Estimates, from a fitted model

Columns: ML-estimated melting point T_m [kelvins]; ML-estimated ΔH_f [eV/atom]
Ni0.93S0.92Te0.08: 1300 -0.47
Ti5Pt3 intermetallic (P4/mmm): 1900 -0.77
rubidium lanthanum praseodymium chloride Rb3La0.1Pr0.9Cl6: 1000 -2.41
YNd intermetallic (Im-3m): 1400 -0.04
Ba0.01Ca0.99N: 1400 -0.84
RbCdP3Cl12: 440 -1.04
La3Cu4Zn4 intermetallic: 980 -0.27
LaGa: 1400 -0.66
B4Si: 1900 -0.05
Rb3NdF6: 1300 -3.50
strontium barium tantalum oxide Sr0.35Ba0.15TaO3: 2200 -3.24
CaPb: 1300 -0.61
HoGa3Co2 intermetallic: 1400 -0.48
barium calcium chloride BaCaCl4 (Cmc21): 1000 -2.87
Sr3CaGe3F20: 930 -3.42
KScTlAg2F9: 890 -2.53
Sb2Pd3S2: 990 -0.47
Se2S5: 390 0.01
PbI4: 520 -0.32
F2: 78 -0.22
nickel hydride Ni3H: 1300 -0.04
LaNi intermetallic: 1100 -0.27
AuI3: 500 -0.06
Co2NiSi: 1500 -0.37